## tetragonal SrO2(001) covered by cubic KTaO3(110), fit 2
ML-r2SCAN+rVV10 with HSE06 band edges results
hole barrier from KTaO3 into SrO2: -1.44 eV

## trirutile Bi2MgO6(100) covered by tetragonal Ba3In2O6(001)
ML-r2SCAN+rVV10 with HSE06 band edges results
hole barrier from Ba3In2O6 into Bi2MgO6: 1.02 eV

## Pbam PbZrO3(011) on P4/nmm ThOTe(001)
ML-r2SCAN+rVV10 with HSE06 band edges results
hole barrier from PbZrO3 into ThOTe: -1.34 eV

## R-3m SmSI(0001) on Pm-3m SrTiO3(100)
ML-r2SCAN+rVV10 with HSE06 band edges results
remark: 4f levels left out
hole barrier from SmSI into SrTiO3: -0.01 eV

## P63mc CdS(10-10) on P-3m1 Ge2As2Te5(0001)
ML-r2SCAN+rVV10 with HSE06 band edges results
hole barrier from CdS into Ge2As2Te5: -1.23 eV

## Fd-3m MgAl2O4(110) on Pm-3m BaSnO3(100)
ML-r2SCAN+rVV10 with HSE06 band edges results
hole barrier from MgAl2O4 into BaSnO3: -0.38 eV

## tetragonal Sr2TiO4(001) covered by TiO2(110) (P4_2/mnm)
ML-r2SCAN+rVV10 with HSE06 band edges results
hole barrier from TiO2 into Sr2TiO4: -1.68 eV

## monoclinic ZrO2(110) covered by trigonal BaZnO2(01-12), fit 2
ML-r2SCAN+rVV10 with HSE06 band edges results
hole barrier from BaZnO2 into ZrO2: 0.50 eV